## Na2H8O5 [P4/nmm]
ML-evGW0 results
predicted band gap: 8.9 eV

## Rb2Sr2P3Bi [No. 166]
ML-HSE06 with spin-orbit coupling results
predicted band gap: 1.2 eV

## RhSnBi [No. 216]
ML-HSE06 results
predicted band gap: 0.0 eV

## Ba3MnNb2Ag6As8 [No. 154]
ML-HSE06 results
predicted band gap: 0.4 eV

## FrMgCrCl6 [No. 74]
ML-HSE06 results
predicted band gap: 3.6 eV

## Mn3ZnF3 [P21/m]
ML-HSE06 results
predicted band gap: 0.0 eV

## BeGa4Te5 [No. 156]
ML-HSE06+D3 results
predicted band gap: 1.1 eV

## NaZn2(HVO4)(VO4) [No. 2]
ML-HSE06 results
predicted band gap: 4.8 eV

## Fe3Ag3Ir4S12 [R3m]
ML-evGW0 results
predicted band gap: 0.7 eV

## Ba2PuThO6 [P-4m2]
ML-HSE06 results
predicted band gap: 3.4 eV

## LiBe6In17Te32 [No. 81]
ML-HSE06 results
predicted band gap: 1.7 eV

## Ba2SiO4 [No. 70]
ML-HSE06 results
predicted band gap: 5.6 eV

## KGdSe4 [P4/nbm]
ML-HSE06 results
predicted band gap: 1.3 eV

## Ta7AlCd14N22 [No. 2]
ML-HSE06 results
predicted band gap: 2.1 eV

## InHfS2 [No. 156]
ML-HSE06 results
predicted band gap: 0.0 eV

## MgMn2Ni2SnO8 [P2]
ML-HSE06 results
predicted band gap: 2.3 eV